Estimates for ideal, clean interfaces

formula, theory, remark, work of separation [J/m²]
film of HoRh(111) [Pm-3m] on scandium trialuminide (111) [Pm-3m], ML-predicted r²SCAN+rVV10, -, 3.3
copper(001)/α-cristobalite-type silica(111), ML-predicted r²SCAN+rVV10, this method failed a lab check: a work of adhesion's change between two substrates, 0.82
P6422 TaSi2(0001) on P-6m2 WN(10-10), ML-predicted r²SCAN+rVV10, -, 2.46
film of HoTl(100) [Pm-3m] on ErAuSn(110) [F-43m], ML-predicted r²SCAN+rVV10, this method failed a lab check: work of separation, 2.46